| Compound | Symmetry | System | Functional | Remark | Result |
|---|---|---|---|---|---|
| Sr2Sn | Pnma | (111) surface | ML-r2SCAN meta-GGA | - | γ_surf 0.60 J/m^2 |
| a-Ge41Se28Te21S10 | - | - | ML-r²SCAN+rVV10 | a learned potential made the glass | per-atom formation energy -0.09 eV atom⁻¹ |
| InKS2 | P2_12_12_1, #19 | - | ML-HSE06, on the structure from r²SCAN | - | high-frequency dielectric constant (HSE06) 4.14 |
| InZr2 | P6_3/mmc, #194 | (11-20)-oriented surface | ML-GGA-PBEsol | - | WF 4.16 eV |
| Nb(110)/CaWO4(112) (scheelite type) stack | - | - | ML-r²SCAN+rVV10 with HSE06 band edges | - | barrier height ΦBn 1.05 eV |
| amorphous SiO2/HfO2 with an oxide layer of 75% Be and 25% Gd | - | - | ML-r2SCAN meta-GGA | a learned potential made the glass; this method failed a lab check; the HfO2 is largely crystalline | threshold voltage shift -0.089 V |
| amorphous 48.4Al2O3–36.1SiO2–15.6B2O3 (mol%) | - | - | ML-r²SCAN+rVV10 | a learned potential made the glass | density ρ 2.68 g/cc |
| amorphous 69.6SiO2–10.5P2O5–19.9MgO (mol%) | - | - | ML-r2SCAN meta-GGA | a learned potential made the glass | ε(0) 4.65 |